These calculated values have been blurred a little, so none is exact.

The approximate hybrid DFT (HSE06) value of the binding energy Eb (neutral pair from neutral constituents, positive means attraction) for the Zr_Ga–Ge_Ga center in β-Ga₂O₃ is -0.1 eV.
Within approximate DFT (r2SCAN), the segregation energy at the most favorable site for Bi-doped hcp-Co at 600 K comes to about -1.00 eV.
The approximate DFT (r2SCAN) data give the lowest total energy found for defects 3.08 Å apart minus that of the nearest pair in the 0 charge state for the O_N–Mg_Al center in wurtzite AlN (P6₃mc, hexagonal) as about 0.67 eV.
Approximate r2SCAN+rVV10 with HSE06 band edges Ev(AlN) - Ev(CaTe) for P63mc AlN(10-10) on Fm-3m CaTe(100): -1.50 eV.
Question: For the interface of Si₀.₅Ge₀.₅ grown on (110) silicon (remark: the alloy is an ordered stand-in), what is the Ec(Si₀.₅Ge₀.₅) - Ec(Si) in approximate DFT (r2SCAN)? Answer: about -0.01 eV.
If you need the metastable E_CBM - E(5-/6-) for the N_O–C_Al center in α-Al₂O₃ (remark: C_Al–N_O(-6) can rearrange into a lower defect; C_Al–N_O(-6) has rearranged away from the named sites; some electrons of C_Al–N_O(-6) may be the host's own; C_Al–N_O(-6) may not be converged; the host may rearrange around C_Al–N_O(-6)), approximate hybrid DFT (HSE06) gives 0.4 eV.
The short answer is that the approximate hybrid DFT (HSE06) three-dimensional migration energy for interstitial N (Nᵢ) diffusion in zincblende ZnTe (-1 charge state) (remark: The final single points moved r2SCAN's barrier by +0.13 eV, so it depends on the k-points, or on which electronic state a run finds) is 1.07 eV.
